Surrogate-model predictions

1. α-Al2O3, Zr on the Al sublattice next to interstitial Co: ML-predicted HSE06 (remark: shallow levels aren't counted) CBM-referenced depth of ε(+1/0) 2.02 eV
2. α-quartz SiO2, Al on Si's site next to Ba on Si's site: estimated HSE06 (remark: shallow levels aren't counted) transition level above valence band (-1/-2) 3.67 eV
3. ZnTe [F-43m], one Si atom in place of a host Zn atom and Cl occupying one Te site on neighbouring sites: ML-predicted HSE06 (remark: shallow levels aren't counted) energy of the +1/-1 transition above the valence band top 1.76 eV
4. diamond cubic Si, one Cr atom in an interstitial position directly beside a single Si vacancy: ML-predicted HSE06 binding energy (positive if they attract) (v_Si(-1) + Cr_i(+1) → v_Si–Cr_i(0)) 2.44 eV
5. β-Ga2O3, As_O-Mo_Ga pair: ML-HSE06 charge-conserving binding energy for As_O(-1) + Mo_Ga(0) → As_O–Mo_Ga(-1) 0.45 eV
6. β-Si3N4, As_Si-C_N complex: ML-estimated HSE06 pair binding energy (As_Si(+1) + C_N(-1) → As_Si–C_N(0)) 1.69 eV
7. monoclinic ZrO2, nearest-neighbour pair of Cl occupying one O site and the Fe-on-Zr substitution: ML-predicted HSE06 binding energy of the pair in charge state +1 0.85 eV
8. wurtzite GaN, I_N substitutional defect in the first coordination shell of In occupying one Ga site: estimated HSE06 energy lowering upon pairing, I_N(+2) + In_Ga(0) → I_N–In_Ga(+2) -0.07 eV
9. monoclinic HfO2, W_Hf substitutional defect directly beside C at an interstitial site: ML-predicted HSE06 binding energy (attraction positive) for W_Hf(+2) + C_i(+4) → W_Hf–C_i(+6) -1.64 eV
10. Si2N2O [Cmc21], V_N-V_O pair: estimated HSE06 defect-pair binding energy for v_N(+1) + v_O(0) → v_N–v_O(+1) 0.41 eV
11. LiTaO3, Ge interstitial, q = +2, rhombohedral: ML-estimated HSE06 migration barrier 1.4 eV
12. C [Fd-3m], O-on-C substitution in the first coordination shell of one K atom in an interstitial position: ML-predicted HSE06 fixed-charge binding energy for O_C(-1) + K_i(+1) → O_C–K_i(0) 3.43 eV
13. 3C-SiC, beryllium on the carbon site paired with germanium in place of one silicon atom: estimated HSE06 binding energy (positive if they attract) (between neutral defects) 0.42 eV
14. SiGe, ordered as zinc blende (the real alloy is random), complex of a Cr atom at an interstitial site and a F interstitial: ML-predicted HSE06 pair binding energy for a Fermi level at the valence band's top 0.28 eV
15. bulk 2H-WS2, complex of Ge on the W site and interstitial Cl: ML-predicted HSE06 (remark: shallow levels aren't counted) 0/-1 thermodynamic level (from VBM) 0.14 eV
16. tetragonal rutile SnO2, single P atom replacing Sn next to a single Be atom replacing Sn: ML-predicted HSE06 (remark: shallow levels aren't counted) transition level above valence band (+1/0) 0.96 eV
17. molybdenite (MoS2) [P63/mmc], complex of substitutional yttrium on the molybdenum sublattice and a sodium interstitial: surrogate HSE06 equilibrium binding energy at the valence band's top 0.5 eV
18. cubic Sc2O3 [Ia-3], 1NN complex of the Hf_Sc substitutional defect with F substituting for O: estimated HSE06 (remark: shallow levels aren't counted) thermodynamic charge transition level (0/-1) from the valence band 5.44 eV
19. h-BN, In on B's site next to Li on B's site: ML-HSE06 (remark: shallow levels aren't counted) transition level for 0/-1 relative to the VBM 2.4 eV
20. diamond-cubic Ge [Fd-3m], Sn on the Ge sublattice immediately neighbouring one Ge atom in an interstitial position: surrogate HSE06 complex binding energy, Sn_Ge(0) + Ge_i(+2) → Sn_Ge–Ge_i(+2) 0.13 eV
21. HfZrO4 [Pc], Sb_Hf-W_Hf pair, an ordered alloy: ML-estimated HSE06 binding energy for all-neutral constituents 0.16 eV
22. zinc-blende ZnS, Cd-on-Zn substitution next to Li at a site normally held by Zn: ML-estimated HSE06 Fermi-level-dependent binding energy at the valence band's top 0.52 eV
23. zinc-blende CdTe [F-43m], F_Te-N_i complex: estimated HSE06 pair binding energy (F_Te(+1) + N_i(+1) → F_Te–N_i(+2)) 0.49 eV
24. rock-salt MgO, vacancy-assisted Ge on Mg sites (with V_Mg) in charge state 0: ML-estimated HSE06 migration barrier 2.59 eV
25. HfSiO4 [I41/amd], W_Si-Y_Si complex: estimated HSE06 pair binding energy (W_Si(0) + Y_Si(-1) → W_Si–Y_Si(-1)) 0.1 eV
26. WSe2 [P63/mmc], arsenic migration by the interstitial mechanism, bulk 2H, charge +1: ML-predicted HSE06 migration barrier 0.99 eV
27. wurtzite ZnO [P63mc], nearest-neighbour pair of one Zn atom in an interstitial position and B at a site normally held by Zn: ML-HSE06 binding energy with pair and constituents neutral 0.89 eV
28. cubic Y2O3, nearest-neighbor pair of an extra, interstitial Co atom and Cu at an Y site: ML-estimated HSE06 charge-conserving binding energy for Cu_Y(-2) + Co_i(-1) → Cu_Y–Co_i(-3) 0.64 eV
29. wurtzite AlN [P63mc], Y on Al's site next to interstitial Al: estimated HSE06 charge-conserving binding energy for Y_Al(0) + Al_i(+1) → Y_Al–Al_i(+1) 0.51 eV
30. BeO [P63mc], Y substituting Be and migrating via a Be vacancy carrying total charge -1, wurtzite: ML-predicted r2SCAN rate-limiting migration barrier 2.47 eV
31. rutile (TiO2), Al_Ti substitution next to a Zr_Ti substitution: ML-HSE06 (remark: shallow levels aren't counted) ε(+1/0) measured down from the conduction band edge 3.03 eV
32. CaF2 [Fm-3m], vanadium migration by the interstitial mechanism, fluorite-type, charge +2: surrogate HSE06 hybrid DFT migration barrier 2.24 eV